Estimated by a model fitted to DFT

With estimated r²SCAN+rVV10, we obtain for AuSn(101̄0)/Na₃AgO₂(001) (remark: this method failed a lab check: work of separation) an ideal work of separation of 0.88 J/m².
Calculations on tantalum monoboride (010)/scandium arsenide (100) with estimated r²SCAN+rVV10 yield an ideal work of separation of 2.88 J/m².
Calculations on lutetium(101̄0)/bismuth oxytelluride (112) with estimated r²SCAN+rVV10 (remark: this method failed a lab check: work of separation) yield an ideal work of separation of 4.85 J/m².
With estimated r²SCAN+rVV10, we obtain for P63/mmc Ti2AlN(10-10) on P63/mmc Mo2GaC(10-10) an ideal work of separation of 4.21 J/m².